Calculated results with some random noise added

| compound | symmetry | case | theory | remark | result |
|---|---|---|---|---|---|
| β-Ga2O3 | C2/m | Al on Ga's site next to a vacancy of Ga | approximate HSE06 | Al_Ga–v_Ga(+1) can rearrange into a lower defect; Al_Ga–v_Ga can rearrange into a lower defect | +1/0 ionization level above the VBM 0.29 eV |
| α-Al2O3 | R-3c | complex of N substituting for O and Zr at an Al site | approximate HSE06 | - | location of ε(+1/0) above the valence band edge 2.11 eV |